ML-HSE06+SOC gives the interface of In$_x$Ga$_{1-x}$P (x = 0.3125) with AlAs$_{1-x}$P$_x$ (x = 0.125), strained to In$_{0.1875}$Ga$_{0.8125}$P (001) (remark: this method failed a lab check) a valence band step from the second layer to the first layer of 0.09 eV.

ML-HSE06+SOC predicts that the interface of Zn$_x$Cd$_{1-x}$Te (x = 0.5625) with Cd$_x$Mg$_{1-x}$Se (x = 0.875), strained to ZnTe (001) (remark: this method failed a lab check) has a valence band step from the second layer to the first layer of 0.98 eV.

ML-HSE06+SOC predicts that the interface of Hg$_x$Mg$_{1-x}$Te (x = 0.5) with Cd$_x$Mg$_{1-x}$Te (x = 0.4375), strained to InP (110) (remark: this method failed a lab check) has a valence band step from the second layer to the first layer of 0.35 eV.

ML-HSE06+SOC predicts that In0.9375Al0.0625As0.875Sb0.125/In0.625Ga0.375As0.9375P0.0625 on InAs(110) (remark: this method failed a lab check) has a valence band step from the second layer to the first layer of 0.04 eV.

ML-HSE06+SOC predicts that Al0.625Ga0.375Sb/Al0.5Ga0.5P0.625Sb0.375 on Al0.8125Ga0.1875Sb(001) (remark: this method failed a lab check) has a valence band step from the second layer to the first layer of 0.02 eV.

ML-HSE06+SOC predicts that the interface of AlAs with AlAs, strained to Ge (110) (remark: this method failed a lab check) has a valence band step from the second layer to the first layer of 0.01 eV.

ML-HSE06+SOC gives In0.3125Ga0.6875P0.1875Sb0.8125/In0.25Al0.375Ga0.375As0.1875Sb0.8125 on In0.375Al0.625Sb(001) (remark: this method failed a lab check) a valence band step from the second layer to the first layer of 0.16 eV.

ML-HSE06+SOC predicts that the interface of GaAs with Hg$_{0.125}$Zn$_{0.875}$S$_{0.875}$Se$_{0.125}$, strained to GaAs (001) (remark: this method failed a lab check) has a valence band step from the second layer to the first layer of 1.11 eV.

ML-HSE06+SOC gives GaAs0.5Sb0.5/In0.125Al0.875P on GaAs(001) (remark: this method failed a lab check) a valence band step from the second layer to the first layer of 1.52 eV.

ML-HSE06+SOC predicts that the interface of GaAs with In$_x$Ga$_{1-x}$As (x = 0.9375), strained to GaSb (001) (remark: this method failed a lab check) has a valence band step from the second layer to the first layer of 0.31 eV.

ML-HSE06+SOC predicts that the interface of In$_{0.125}$Al$_{0.875}$As$_{0.9375}$Sb$_{0.0625}$ with In$_{0.75}$Al$_{0.25}$As$_{0.0625}$P$_{0.9375}$, strained to Si$_{0.5}$Ge$_{0.5}$ (001) (remark: this method failed a lab check) has a valence band step from the second layer to the first layer of 0.22 eV.

ML-HSE06+SOC gives the interface of Si$_{1-x}$Ge$_x$ (x = 0.71875) with ZnS$_{1-x}$Te$_x$ (x = 0.5625), strained to Si$_{0.5}$Ge$_{0.5}$ (001) (remark: this method failed a lab check) a valence band step from the second layer to the first layer of 0.60 eV.

ML-HSE06+SOC gives In0.25Ga0.75As0.25Sb0.75/In0.25Al0.25Ga0.5Sb on GaP0.0625Sb0.9375(001) (remark: this method failed a lab check) a valence band step from the second layer to the first layer of -0.09 eV.

ML-HSE06+SOC predicts that GaP/In0.1875Al0.375Ga0.4375As on GaAs(001) (remark: this method failed a lab check) has a valence band step from the second layer to the first layer of -0.15 eV.

ML-HSE06+SOC predicts that the interface of GaAs$_{0.5625}$P$_{0.1875}$Sb$_{0.25}$ with Si$_{1-x}$Ge$_x$ (x = 0.6875), strained to Si$_{0.25}$Ge$_{0.75}$ (001) (remark: this method failed a lab check) has a valence band step from the second layer to the first layer of 0.03 eV.

ML-HSE06+SOC predicts that the interface of Al$_{0.9375}$Ga$_{0.0625}$As$_{0.5}$Sb$_{0.5}$ with In$_{0.75}$Al$_{0.25}$As$_{0.75}$Sb$_{0.25}$, strained to GaSb (001) (remark: this method failed a lab check) has a valence band step from the second layer to the first layer of -0.07 eV.